Values estimated by a neural network for materials that may not exist (not simulated directly).

We ran ML-HSE06 on Rb2SiTeSeS (C2/m) and found that its estimated band-gap energy is 2.9 eV. When lutetium bismuth oxide (Lu3BiO6) (Ia-3) is calculated with ML-HSE06, the estimated band-gap energy is 3.4 eV. We ran ML-DD-RSH-CAM with spin-orbit coupling on lithium barium chloride (LiBaCl3) (Cmcm) and found that its estimated band-gap energy is 8.2 eV. When beryllium manganese oxide (BeMnO2) (Pna21) is calculated with ML-HSE06, the estimated band-gap energy is 3.9 eV. We ran ML-HSE06 on RbSbS3 (P3112) and found that its estimated band-gap energy is 2.3 eV. We ran ML-HSE06 on CuC2N8·H2O (C2/c) and found that its estimated band-gap energy is 3.6 eV. When Sr10GaGe5 (I422) is calculated with ML-HSE06, the estimated band-gap energy is 0.0 eV. When mercury cadmium fluoride (Hg3Cd7F20) (C2/m) is calculated with ML-HSE06, the estimated band-gap energy is 3.9 eV. We ran ML-G0W0 with spin-orbit coupling on CuAl2SiTe6 (C2) and found that its estimated band-gap energy is 0.8 eV. When Al2AsN (P4/mbm) is calculated with ML-HSE06, the estimated band-gap energy is 0.4 eV. We ran ML-HSE06 on Rb(HSO3)3(SO3) (R3) and found that its estimated band-gap energy is 7.4 eV. We ran ML-HSE06 on Gd2Sc2Mn4TlNi2S14 (Pmm2) and found that its estimated band-gap energy is 0.1 eV. We ran ML-HSE06 on bismuth chromium telluride (BiCrTe3) (P21/m) and found that its estimated band-gap energy is 0.1 eV. When Hf2In2GeRuO8 (P-6m2) is calculated with ML-HSE06, the estimated band-gap energy is 1.2 eV. When VMo6Se3S5 (R3) is calculated with ML-DD-RSH-CAM with spin-orbit coupling, the estimated band-gap energy is 0.7 eV. We ran ML-HSE06 on Bi2CrS6 (P42/mnm) and found that its estimated band-gap energy is 0.2 eV. We ran ML-HSE06 on Fr2AlInPoTeO9 (P21) and found that its estimated band-gap energy is 3.7 eV. We ran ML-G0W0 with spin-orbit coupling on Ca4GeAs4 (P42/nmc) and found that its estimated band-gap energy is 0.8 eV. We ran ML-G0W0 with spin-orbit coupling on Pb2As2O7 (C2) and found that its estimated band-gap energy is 4.4 eV. We ran ML-HSE06 on Nd4S3Cl6 (C2/c) (remark: 4f levels left out) and found that its estimated band-gap energy is 4.1 eV. We ran ML-HSE06 on strontium copper iridium oxide (Sr5CuIr4O18) (P1) and found that its estimated band-gap energy is 1.6 eV. When LaZrPa3O11 (C2) is calculated with ML-GW (G0W0@HSE06), the estimated band-gap energy is 5.4 eV. When AcTeBr (Pnma) is calculated with ML-DD-r²SCANH with spin-orbit coupling, the estimated band-gap energy is 2.1 eV. When MnBi4Sb4Rh (C2/m) is calculated with ML-HSE06, the estimated band-gap energy is 0.0 eV. We ran ML-GW (G0W0@r²SCAN) on Li6MgGeSi2Te2Se8 (C2) and found that its estimated band-gap energy is 3.4 eV. When zinc vanadium oxide (ZnV2O6) (P-3m1) is calculated with ML-HSE06, the estimated band-gap energy is 3.3 eV. We ran ML-HSE06 on sodium thallium vanadium bromide (Na3Tl3VBr8) (R-3m) and found that its estimated band-gap energy is 3.0 eV. When SrPaO2N (I4/mcm) is calculated with ML-HSE06, the estimated band-gap energy is 3.3 eV. When Mg8Cd23GeS32 (P-42m) is calculated with ML-HSEsol, the estimated band-gap energy is 1.5 eV. We ran ML-HSE06 on NbIn3Ga3Se4S8 (C2/c) and found that its estimated band-gap energy is 1.1 eV. We ran ML-HSE06 on Ba2InTiS5 (Cmc21) and found that its estimated band-gap energy is 2.3 eV. We ran ML-HSE06 on AcSI (P21/c) and found that its estimated band-gap energy is 3.9 eV.